{"compound": "CoNiLaO4", "space_group": "C2/c", "system": "at 300 K", "method": "ML-r2SCAN+U", "κ_L (isotopically pure) [W/m-K]": 4.1}
{"compound": "BaFeGe4O10", "space_group": "P21212", "system": "for T = 300 K", "method": "ML-r2SCAN+U", "κ_L (isotopically pure) [W/m-K]": 1.33}